Surrogate-model predictions (not calculations):

## amorphous Si45B43Ge12 oxide
ML-r2SCAN with HSE06's shift results
remark: a learned potential made the glass; this method failed a lab check
predicted optical band gap (Tauc): 6.68 eV